Ru3Au2 [C2/m] by ML-r²SCAN → permittivity at 633 nm (ε1) -20.7
Hf10Sc10Cu2Ag3 [R3m] by ML-r²SCAN → permittivity at 633 nm (ε1) -2.8